According to ML-HSE, Mg_Si in Li2WSiN4 [I-42m] (remark: further charges may be stable) has an acceptor ionization energy (−/0) of 0.84 eV.
According to ML-r2SCAN+rVV10, a-Zr12.5Y11.8La9.2Si3.3O63.2 (remark: a learned potential made the glass) has a formation energy per atom of -3.72 eV/atom.
At the ML-r²SCAN level, Co2NiPd [P4/nmm] shows an intrinsic resistivity at 300 K of 3.35 μΩ·cm.
According to ML-r2SCAN+rVV10 with HSE06 band edges, TiN(001) on TeO2(100) (paratellurite structure) has an electron injection barrier of 1.54 eV.
At the ML-r²SCAN level, SrCdSn (10-11) [P-62m] shows a surface formation energy of 0.72 J/m2.
According to an ML model of the study of adsorption in HSE06 (starting from r2SCAN's structures), VMoNi14 (1 1 0) [P4/mmm] has an adsorption energy E_ads of H at the HSE06 level of -0.86 eV.
According to ML-r²SCAN, a neutral P vacancy in Ag4P2S7 [C2/c] (P-rich) has an E_f of 2.76 eV.
At the ML-r2SCAN+rVV10 with HSE06 band edges level, Imma SiB3(110) deposited on C2/m In2Ge2O7(111), fit 2 shows a VBO (SiB3 − In2Ge2O7) of 2.85 eV.